Estimates, from a fitted model

# ML-estimated fundamental band gap [eV]
Cs2P4Pd3S2.1O11.9: 2.18
In₀.₂₅Al₀.₇₅P: 2.40
V₂FeO₆: 1.37
Y₀.₈₃Sr₁.₁₇MnO₄: 1.47
Cd₀.₂₈Ca₀.₇₂O: 4.19
Tb₂Mn₆S₉Br₃₀: 2.73
K0.8Rb0.2Ag2TeS6: 2.03
Ag₈WSe₆: 0.79
Cs₅PdH₇: 3.27
Mn₀.₉₇Sr₀.₀₃F₂: 9.32
AgCu2SbSe4: 0.45
Al₃Ga₂GeTe₃Se₄: 1.81
LiCoI₄O₁₂: 3.01
Ga2SiPbS6: 2.78
Al₀.₄₃Ga₀.₅₇As: 1.97
O₀.₉F₀.₁: 3.68
CsFeSi₂O₆: 3.24
La₂MnPtO₆: 1.35
CdTe₀.₉₇O₀.₀₃: 1.34
Cd₀.₇₈Zn₀.₂₂S: 2.61
Cl₁₃Fe₅: 2.49
Si₂I₂Te₃: 1.70
ZrAg2Se3: 0.93
GaMoBrO₄: 2.98